Task: estimate the ML-r²SCAN+U result for AgMgCoF6 (Cc).
Answer: effective mass of electrons 26.7 m₀

Q: What does ML-r²SCAN+rVV10 give for Fr2LiLuCl6 (Fm-3m)?
A: The effective mass of electrons is 1.46 m₀.